Every entry in this file is a machine-learned estimate of what the listed functional would return, not a calculated or measured result. Some random noise has been added.

In the surrogate HSE06 description of germanium with the W_Ge substitutional defect sitting right next to Co on the Ge sublattice, the binding energy (neutral pair relative to its separate neutral parts, positive if bound) is 0.80 eV.
Modelling the first-neighbour pair formed by Si on the N sublattice and a single Ru interstitial in wurtzite GaN (remark: all defects neutral) with surrogate HSE06, one finds that the defect-pair binding energy is about 3.92 eV.
Question: For the first-neighbour pair formed by interstitial Hf and a single Mn interstitial in La2O3, what is the neutral complex binding energy in surrogate HSE06? Answer: 0.9 eV.
Modelling the CaSi/Si(110) interface with a substitutional Ge atom (remark: an idealized interface) with surrogate r2SCAN, one finds that the segregation energy (best interface site versus semiconductor bulk, negative values favour pile-up) is -0.22 eV.
Within surrogate r2SCAN, the bulk-to-interface transfer energy (dopant energy at the best interface site minus that in the semiconductor) for B at an interstitial site at the interface of Ni2P on Ge(001) (remark: an idealized interface) comes to -2.8 eV.
Evaluating the relaxed work of separation for the Sn(100)/SrO(110) (rock salt structure) junction incorporating 9.8e14 atoms/cm² of P (remark: not checked against measurements) with surrogate r2SCAN gives about 0.34 J/m2.
Surrogate r2SCAN interface segregation energy for TiSi2 on Ge(001) with substitutional Sn on the Ge site at the interface (remark: an idealized interface): -0.2 eV.
For germanium with a single Br atom replacing Ge sitting right next to a vacancy, the surrogate HSE06 neutral binding energy (referenced to the two isolated neutral defects, positive if pairing is favoured) is 2.4 eV.
Checked the surrogate HSE06 binding energy (neutral pair relative to its separate neutral parts, positive if bound) for the Sb-on-O substitution paired with one Be atom in place of a host Y atom at nearest-neighbour distance in bixbyite Y2O3 and got about 3.6 eV.
Based on surrogate r2SCAN, the relaxed interfacial work of separation for the Cu(111)/Ga2O3(010) (β-gallia structure) stack with B impurities at 3.6e14 cm⁻² between the layers (remark: not checked against measurements) is estimated at 1.6 J/m2.
